Approximate values from a learned model

* hexagonal Sn$_{2}$ZnLa$_{6}$ in No. 189: ML-r2SCAN volume-normalized absorption cross section of a small nanosphere in water (400–700 nm) 19.4 μm²/μm³
* orthorhombic TaSiNi in No. 55: ML-r2SCAN absolute spin polarisation at the Fermi level 2.1 %
* Er2FeZnB in P4/mmm: ML-r2SCAN imaginary part of the interband dielectric function at 1.5 eV 17.3
* monoclinic NH$_{4}$BeF$_{3}$ in No. 14: ML-r2SCAN+rVV10 and r2SCAN ν of the strongest IR band 3413 1/cm